Machine-learning estimates, not calculations

{"compound": "InGaZnO4", "space_group": "P2/m", "system": "Li-on-Zn substitution with the Ca-on-Ga substitution as its nearest neighbour, an ordered alloy", "method": "estimated HSE06", "pair binding energy at total charge -2 [eV]": -0.39}
{"compound": "w-AlN", "system": "Ca on the Al sublattice as a nearest neighbour of one Ta atom in place of a host Al atom", "method": "ML-estimated HSE06", "remark": "shallow levels aren't counted", "E_C − ε(+2/+1) [eV]": 5.41}
{"compound": "cubic InP", "space_group": "F-43m", "system": "H_i interstitial beside potassium replacing an indium atom", "method": "estimated HSE06", "remark": "shallow levels aren't counted", "ε(+1/0) above the valence band maximum [eV]": 0.22}
{"compound": "rutile SnO2", "system": "Fe on Sn's site next to P on Sn's site", "method": "ML-estimated HSE06", "binding energy of the +2 complex [eV]": 0.01}
{"compound": "4H-SiC", "system": "nearest-neighbour pair of Pt on the Si sublattice and the F interstitial", "method": "surrogate HSE06", "remark": "shallow levels aren't counted", "ε(0/-1) − E_V [eV]": 1.25}
{"compound": "bixbyite Sc2O3", "system": "interstitial Re atom with charge +2", "method": "ML-predicted HSE06", "hopping barrier for long-range diffusion [eV]": 2.35}
{"compound": "zinc-blende ZnS", "system": "Na substituting for Zn immediately neighbouring Si occupying one Zn site", "method": "surrogate HSE06", "stabilization energy of the pair in Na_Zn(-1) + Si_Zn(0) → Na_Zn–Si_Zn(-1) [eV]": 0.3}
{"compound": "2H-WSe2", "system": "nearest-neighbor pair of a missing Se atom and substitutional Ti on the W sublattice", "method": "ML-HSE06", "remark": "shallow levels aren't counted", "ε(0/-1) above the valence band maximum [eV]": 0.21}
{"compound": "diamond", "system": "Mg on C's site next to Mn on C's site", "method": "ML-estimated HSE06", "binding energy (positive if they attract) (Mg_C(0) + Mn_C(+1) → Mg_C–Mn_C(+1)) [eV]": 5.46}
{"compound": "α-quartz SiO2", "system": "1NN complex of the Te-on-O substitution with the C_Si substitutional defect", "method": "surrogate HSE06", "association energy for C_Si(+1) + Te_O(+1) → C_Si–Te_O(+2) [eV]": 2.72}
{"compound": "rhombohedral LaAlO3", "system": "Fe on La's site next to Nb on Al's site", "method": "estimated HSE06", "complex binding energy for total charge +3 [eV]": 0.13}
{"compound": "Cu2O", "space_group": "Pn-3m", "system": "nearest-neighbor pair of a cobalt atom at an interstitial site and substitutional fluorine on the oxygen sublattice", "method": "surrogate HSE06", "remark": "shallow levels aren't counted", "+1/0 transition level relative to the CBM (downward) [eV]": 1.02}